Estimated by a model fitted to DFT

According to surrogate r²SCAN+rVV10, La(001)/Ta-terminated tungsten carbide-type TaN(10$\bar{1}$2) (remark: this method has passed no lab check, and failed one on pairs that react) has a work of separation of 2.71 J/m².
According to surrogate r²SCAN+rVV10, Ni(111)/Mg-terminated MgB$_2$(0001) (remark: this method has passed no lab check, and failed one on pairs that react) has a work of separation of 3.55 J/m².
According to surrogate r²SCAN+rVV10, bcc Mo(110) with an orthorhombic HfTe$_5$(010) overlayer has a work of separation of 1.81 J/m².
At the surrogate r²SCAN+rVV10 level, Pb(111)/Nb$_2$O$_5$(111) (remark: this method failed a lab check: a work of adhesion's change between two substrates) shows a work of separation of 0.43 J/m².
At the surrogate r²SCAN+rVV10 level, monoclinic Nb$_2$O$_5$(001) with a tetragonal Cs$_2$HgO$_2$(101) overlayer shows a work of separation of 0.28 J/m².
At the surrogate r²SCAN+rVV10 level, monoclinic InNbO$_4$(010) with a cubic LaPb$_3$(110) overlayer (remark: this method failed a lab check: work of separation) shows a work of separation of 1.43 J/m².
According to surrogate r²SCAN+rVV10, P6/mmm SrAg5(0001) on Pna21 CdP2(110) (remark: this method failed a lab check: work of separation) has a work of separation of 1.22 J/m².
According to surrogate r²SCAN+rVV10, Ni(111)/InTaO$_4$($\bar{1}$11) (remark: this method failed a lab check: a work of adhesion's change between two substrates) has a work of separation of 1.53 J/m².
At the surrogate r²SCAN+rVV10 level, C2/m Ni3Sn4(001) on I-4m2 KGa3(112) (remark: this method failed a lab check: work of separation) shows a work of separation of 1.47 J/m².
According to surrogate r²SCAN+rVV10, B2 HoMg(100) with an orthorhombic Ti$_6$Ge$_5$(010) overlayer has a work of separation of 2.68 J/m².
At the surrogate r²SCAN+rVV10 level, rhombohedral GeSb$_2$Te$_4$(0001) with a cubic YZn(111) overlayer (remark: this method failed a lab check: work of separation) shows a work of separation of 2.59 J/m².
According to surrogate r²SCAN+rVV10, tetragonal MoSi$_2$(101) with a cubic Laves phase HfMo$_2$(111) overlayer has a work of separation of 4.55 J/m².
At the surrogate r²SCAN+rVV10 level, hexagonal CdSe(0001)A with a B2 VTc(110) overlayer (remark: this method failed a lab check: work of separation) shows a work of separation of 2.15 J/m².
According to surrogate r²SCAN+rVV10, cubic LaCd(100) with a hexagonal Nb$_3$Te$_4$(10$\bar{1}$0) overlayer has a work of separation of 1.63 J/m².
According to surrogate r²SCAN+rVV10, Cmcm V2B3(111) on Pmmn Ag3Sn(021) has a work of separation of 2.07 J/m².
According to surrogate r²SCAN+rVV10, tetragonal V$_3$B$_2$(110) with a cubic Fe(100) overlayer has a work of separation of 5.38 J/m².
At the surrogate r²SCAN+rVV10 level, P4/nmm AcOCl(001) on F-43m ZnTe(110) shows a work of separation of 0.33 J/m².
At the surrogate r²SCAN+rVV10 level, monoclinic TaTe$_2$(20$\bar{1}$) with a cubic ThN(111) overlayer shows a work of separation of 2.33 J/m².
According to surrogate r²SCAN+rVV10, Fm-3m Co(100) on R-3m Bi2Se3(0001) (remark: this method failed a lab check: work of separation) has a work of separation of 1.82 J/m².
According to surrogate r²SCAN+rVV10, Cmcm ZrSi2(010) on I41/a SrWO4(112) (remark: this method failed a lab check: work of separation) has a work of separation of 1.45 J/m².
At the surrogate r²SCAN+rVV10 level, hexagonal PtSn(10$\bar{1}$1) with an orthorhombic Y$_4$C$_5$(010) overlayer shows a work of separation of 2.97 J/m².
At the surrogate r²SCAN+rVV10 level, hexagonal MoC(10$\bar{1}$0) with an AlB2-type YSi$_2$(10$\bar{1}$1) overlayer shows a work of separation of 2.79 J/m².
At the surrogate r²SCAN+rVV10 level, orthorhombic BaPdS$_2$(010) with a rhombohedral As(0001) overlayer (remark: this method failed a lab check: work of separation) shows a work of separation of 0.41 J/m².
According to surrogate r²SCAN+rVV10, tetragonal Rb$_2$HgO$_2$(110) with a MAX-phase Ti$_2$AlN(10$\bar{1}$0) overlayer (remark: this method failed a lab check: work of separation) has a work of separation of 1.56 J/m².
At the surrogate r²SCAN+rVV10 level, trigonal AlPO$_4$(0001) with a MAX-phase V$_2$GaC(0001) overlayer (remark: this method failed a lab check: work of separation) shows a work of separation of 2.42 J/m².
At the surrogate r²SCAN+rVV10 level, cubic ScPtSb(110) with an orthorhombic Ag$_2$GeO$_3$(011) overlayer shows a work of separation of 2.2 J/m².
At the surrogate r²SCAN+rVV10 level, Pt(111)/B-terminated VB$_2$(0001) (remark: this method has passed no lab check, and failed one on pairs that react) shows a work of separation of 3.75 J/m².
According to surrogate r²SCAN+rVV10, InSe(0001) [P$\bar{6}$m2] with a cubic Ir(111) overlayer (remark: this method failed a lab check: work of separation) has a work of separation of 0.98 J/m².
At the surrogate r²SCAN+rVV10 level, cubic LiCl(100) with a cubic CaSe(100) overlayer shows a work of separation of 0.28 J/m².
At the surrogate r²SCAN+rVV10 level, α-Al(111) with a cubic LaNi$_2$(111) overlayer shows a work of separation of 2.56 J/m².
According to surrogate r²SCAN+rVV10, fcc Au(111) with a hexagonal LaZn$_5$(0001) overlayer has a work of separation of 2.81 J/m².
According to surrogate r²SCAN+rVV10, trigonal BaSb$_2$O$_6$(10$\bar{1}$1) with a cubic LaNi$_2$(110) overlayer (remark: this method failed a lab check: work of separation) has a work of separation of 2.85 J/m².